LiZnRhF6 (P-31c)
functional: ML-DFT (r2SCAN)
electron effective mass: 8.2 m_0

melt-quenched amorphous 77.1Y2O3–16.5SnO2–6.4Ga2O3 (mol%)
functional: ML-r2SCAN+rVV10
remark: a learned potential made the glass
dens.: 5.28 g/cm³

CdHf2O5 (C2/c, no. 15)
functional: ML-hybrid DFT (HSE06)
remark: without LO-TO splitting
highest Γ-point phonon frequency: 780 1/cm

B2BaMnO6Sr (P-1, no. 2)
functional: ML-r2SCAN+U
remark: without LO-TO splitting
highest Γ-point phonon frequency: 1286 1/cm

amorphous Fe52Al42Li6 oxide
functional: ML-r2SCAN+rVV10
remark: a learned potential made the glass
Young's modulus: 121 GPa

In0.0625Ga0.9375N/Al0.75Ga0.25N on GaN(0001)
functional: ML-HSE06 + SOC
remark: this method failed a lab check
CBO (Al0.75Ga0.25N relative to In0.0625Ga0.9375N): 1.10 eV

Ag2CoFe2NiSn3 (Pnma, no. 62)
functional: ML-r2SCAN, quasi-harmonic to first order
mean linear thermal expansion coefficient at 300 K from r2SCAN: 16.9 ppm/°C

Gd3O6Sc (Ia-3, no. 206), neutral O-site vacancy (V_O), O-rich
functional: ML-DFT (r2SCAN)
defect formation enthalpy ΔHf: 6.68 eV

arsenopyrite-type RhSb2, substitutional C on the Sb site (C_Sb), at the allowed chemical potentials that minimize its formation energy
functional: ML-r2SCAN with HSE06 band edges
remark: further charges may be stable
defect formation energy with EF halfway between the VBM and CBM: 4.07 eV

Al2Ca3Si2 (Immm, no. 71), neutral Si-site vacancy (V_Si), Si-rich
functional: ML-DFT (r2SCAN)
defect formation enthalpy ΔHf: 2.52 eV

β-In0.5Ga1.5O3/β-Al1.25In0.25Ga0.5O3 on β-Ga2O3(010)
functional: an ML model of a dielectric-dependent hybrid + SOC
remark: this method failed a lab check
VBO (β-In0.5Ga1.5O3 relative to β-Al1.25In0.25Ga0.5O3): 0.17 eV

SbTiZr2(221) slab (P42/mmc, no. 131)
functional: ML-r2SCAN+rVV10
surface energy γ: 1.71 J m-2

ScV2GeN (Cmcm), (130) surface
functional: ML-DFT (r2SCAN)
surface energy γ: 1.57 J m-2

PbSe2 (R-3m), (0001) surface
functional: ML-r2SCAN+rVV10
surface energy γ: 0.14 J m-2

Ca2MgScS4 (P2/m)
functional: ML-DFT (r2SCAN)
shear modulus G: 51 GPa

MgS(100) (Fm-3m)/CrGeTe3(0001) (R-3) heterojunction
functional: ML-r2SCAN+rVV10 with HSE06 band edges
VBO (MgS relative to CrGeTe3): -0.73 eV

Nb(111) (Im-3m)/NaHF2(01-12) (R-3m) Schottky contact
functional: ML-r2SCAN+rVV10 with HSE06 band edges
remark: this method failed a lab check
n-type SBH: 1.80 eV

CuNbTe2 (P63/mmc, no. 194)
functional: ML-hybrid DFT (HSE06)
estimated band gap Eg: 0.00 eV

Ba3Br8Pb (I4/mmm, no. 139)
functional: ML-r2SCAN+rVV10
electron effective mass: 0.86 m_0

melt-quenched amorphous 76.3SiO2–9.8B2O3–5.8Al2O3–8.1ZnO (mol%)
functional: ML-r2SCAN with HSE06's shift
remark: a learned potential made the glass; this method failed a lab check
estimated Tauc gap: 6.35 eV

O4TiZn2 (Imma, no. 74), S in an interstitial position (S_i)
functional: an ML model of the study of a defect (r2SCAN, against HSE06's band edges, with one trapped carrier's self-interaction removed)
remark: further charges may be stable
defect formation energy at mid-gap under the most favorable growth conditions: 2.51 eV

Na2Sr2SiGeH2O8 (P1)
functional: ML-r2SCANh
high-frequency dielectric constant ε∞: 2.67

NiSi2(110) (fluorite structure)–Sr(111) interface
functional: ML-r2SCAN+rVV10
remark: this method failed a lab check
interfacial work of separation: 2.10 J m-2

LiGdPo2 (R-3m)
functional: ML-r2SCAN+rVV10
hole eff. mass: 0.45 m_0